1. ScZnPO (R-3m, no. 166): ML-r²SCAN electronic dielectric constant 8.7
2. As(01-12)–1L-BiOBr interface: ML-r2SCAN+rVV10 unrelaxed separation energy per unit area 0.27 J m-2